Output of a DFT surrogate for materials that may not exist (not simulated directly).

We ran ML-HSE06 + spin-orbit coupling on the In<sub>0.0625</sub>Al<sub>0.875</sub>Ga<sub>0.0625</sub>P/In<sub>x</sub>Ga<sub>1−x</sub>P (x = 0.25) heterojunction, pseudomorphic on GaAs<sub>0.4375</sub>P<sub>0.5625</sub>(001) (remark: this method failed a lab check) and found that its valence band discontinuity ΔE<sub>v</sub> (positive if higher in In<sub>0.0625</sub>Al<sub>0.875</sub>Ga<sub>0.0625</sub>P) is -0.49 eV.
When Hf<sub>5</sub>Se<sub>8</sub> (R-3m, No. 166) is calculated with ML-r2SCAN, from the Fermi surface, the directionally averaged Drude plasma energy is 3.45 eV.
We ran ML-r2SCAN meta-GGA on the V<sub>3</sub>Pd/a-SiO<sub>2</sub> interface (remark: a learned potential made the glass; this method failed a lab check) and found that its effective gate work function φ<sub>m</sub>,eff is 4.17 eV.
When the LiI(110)/Cu<sub>2</sub>SiS<sub>3</sub>(010) heterointerface is calculated with ML-r2SCAN+rVV10 with HSE06 band edges, the valence band discontinuity ΔE<sub>v</sub> (positive if higher in LiI) is -1.07 eV.